A fitted model's guesses for known or invented materials:

Calculations on amorphous HfO$_{2}$–La$_{2}$O$_{3}$–Al$_{2}$O$_{3}$–ZrO$_{2}$ (48.6 mol% HfO$_{2}$, 22.9 mol% La$_{2}$O$_{3}$, 20 mol% Al$_{2}$O$_{3}$, 8.6 mol% ZrO$_{2}$) with ML-r2SCAN with HSE06's shift (remark: a learned potential made the glass; this method failed a lab check) yield a predicted Tauc gap energy E$_{T}$ of 5.57 eV.
Calculations on neutral Vac$_\text{Sr}$ in orthorhombic Sr$_{2}$In$_{2}$O$_{5}$ (space group Ima2, #46) (Sr-rich) with ML-r2SCAN meta-GGA yield an E$_{form}$ of 7.96 eV.
Calculations on the (001) surface plane of triclinic CuAl$_{2}$Cr$_{3}$S$_{8}$ (space group P$\bar{1}$, #2) (from the bulk band edges) with ML-r2SCAN+rVV10 yield an ionization potential (IP) of 5.69 eV.
Calculations on amorphous B$_{37}$H$_{20}$Si$_{43}$ (2.183 g/cm3) with ML-r2SCAN+rVV10 (remark: a learned potential made the glass) yield an elastic modulus of 123 GPa.
With ML-r2SCAN meta-GGA, we obtain for a crystalline Mo$_{3}$ReC$_{4}$ electrode on a-ZrO$_{2}$ (remark: a learned potential made the glass) a rigid work of separation of 1.56 J m-2.
With ML-r2SCAN+rVV10 with HSE06 band edges, we obtain for Fm-3m K2SiF6(110) on P4/nmm SnO(001) a VBO (K$_{2}$SiF$_{6}$ − SnO) of -6.28 eV.
Calculations on the (011) surface plane of orthorhombic CsLaSb$_{2}$O$_{7}$ (space group Imma, #74) with ML-r2SCAN meta-GGA yield a surface formation energy of 1.06 J m-2.
Calculations on trigonal SrGaAl (space group P3m1, #156) with ML-r2SCAN meta-GGA yield a formation enthalpy of -0.42 eV per atom.
With ML-r2SCAN with HSE06's shift, we obtain for amorphous Sb$_{58}$Te$_{22}$Se$_{20}$ (at.%) (remark: a learned potential made the glass; this method failed a lab check) a predicted Tauc gap energy E$_{T}$ of 0.46 eV.
With ML-HSE06 hybrid DFT, we obtain for amorphous Ge34Ga61Te5 (remark: a learned potential made the glass) a predicted energy gap excluding band tails of 1.70 eV.
Calculations on amorphous As$_{54}$S$_{46}$ (at.%) with ML-r2SCAN+rVV10 (remark: a learned potential made the glass) yield a material density of 3.46 g/cm³.
With ML-r2SCAN meta-GGA, we obtain for monoclinic Zr$_{3}$Ga$_{3}$ReW$_{2}$C (space group C2, #5) a bulk modulus K of 188 GPa.
Calculations on the (001) surface plane of orthorhombic BiInSe (space group Pnma, #62) (from the bulk band edges) with ML-HSE06 hybrid DFT yield an ionization potential (IP) of 5.51 eV.
With ML-G₀W₀@HSE06 with spin-orbit coupling, we obtain for monoclinic K$_{2}$CeO$_{3}$ (space group C2/m, #12) a predicted E$_{gap}$ of 5.43 eV.
Calculations on Vac$_\text{F}$ in tetragonal LiCaPaF$_{8}$ (space group I$\bar{4}$, #82) with ML-DD-RSH-CAM (remark: further charges may be stable) yield a charge-state transition level (1+/0) referenced to the VBM of 7.45 eV.
Calculations on Se in Ag at 900 K with ML-r2SCAN meta-GGA yield a grain boundary segregation free energy of -0.30 eV.
Calculations on orthorhombic Sr$_{2}$ScGaO$_{5}$ (space group Ima2, #46) with ML-r2SCAN meta-GGA yield a hole mass of 1.11 mₑ.
With ML-r2SCAN on a learned potential's paths, we obtain for lanthanum diffusing interstitially in cubic LaAlO$_{3}$ (space group Pm$\bar{3}$m, #221) (ion charge: 3, path: the easiest) a barrier height for migration of 1.05 eV.
With ML-HSE06 hybrid DFT, we obtain for cubic Ca$_{3}$PBr$_{3}$ (space group Pm$\bar{3}$m, #221) a predicted E$_{gap}$ of 2.68 eV.
Calculations on neutral Vac$_\text{Ca}$ in orthorhombic Ca$_{2}$Ga$_{2}$O$_{5}$ (space group Ima2, #46) (Ca-rich) with ML-r2SCAN meta-GGA yield an E$_{form}$ of 8.90 eV.
With ML-r2SCAN+rVV10 with HSE06 band edges, we obtain for NaTmS$_{2}$(10$\bar{1}$4) [R$\bar{3}$m] on an AgCl(110) [Fm$\bar{3}$m] substrate, coincidence cell 2 (remark: 4f levels left out) a VBO (NaTmS$_{2}$ − AgCl) of 0.17 eV.
Calculations on amorphous Al$_{0.91}$Zr$_{0.09}$O$_{0.94}$N$_{0.4}$ with ML-r2SCAN+rVV10 (remark: a learned potential made the glass) yield a per-atom formation energy of -2.64 eV per atom.
With ML-r2SCAN, quasi-harmonic to first order, we obtain for H17C21BrN2O3 (space group P21) a direction-averaged linear expansion coefficient α$_{L}$(300 K) computed with the r2SCAN functional of 22.2 10⁻⁶/K.
With ML-r2SCAN+rVV10, we obtain for In(101)/Ta$_{2}$B(101) (remark: this method failed a lab check) an interface separation energy of 2.88 J m-2.
Calculations on Pd5SnSi (space group I422) with ML-r2SCAN meta-GGA yield a modulus of elasticity in shear of 48.1 GPa.
With ML-r2SCAN meta-GGA, we obtain for trigonal TiGa$_{4}$Ni$_{7}$Sn$_{2}$ (space group P$\bar{3}$1m, #162) a predicted E$_{gap}$ of 0.00 eV.
Calculations on the GaSb$_{0.625}$As$_{0.375}$/GaSb$_{0.375}$As$_{0.625}$ interface, coherently strained to (110)-oriented InP with ML-HSE06+SOC (remark: this method failed a lab check) yield a CBO (GaAs$_{0.625}$Sb$_{0.375}$ − GaAs$_{0.375}$Sb$_{0.625}$) of -0.26 eV.
Calculations on hexagonal Ta$_{5}$Mo$_{4}$Ni (space group P$\bar{6}$m2, #187) with ML-r2SCAN meta-GGA yield a predicted E$_{gap}$ of 0.00 eV.
Calculations on tetragonal Mg$_{2}$TeO$_{5}$ (space group I4$_{1}$/amd, #141) with ML-r2SCAN+U yield a bulk modulus K of 129 GPa.
With ML-GGA-PBEsol, we obtain for orthorhombic Ba$_{4}$AmMg$_{3}$O$_{4}$ (space group Pnma, #62) an electrical resistivity at 300 K of 95 uOhm cm.
Calculations on the (012) surface plane of triclinic C$_{12}$H$_{14}$FeN$_{4}$O$_{6}$ (space group P$\bar{1}$, #2) (from the bulk band edges) with ML-HSE06 hybrid DFT yield an ionization potential (IP) of 5.03 eV.
Calculations on the IrSi/AlP(110) metal-semiconductor junction with ML-r2SCAN meta-GGA yield an interfacial energy of 1.36 J m-2.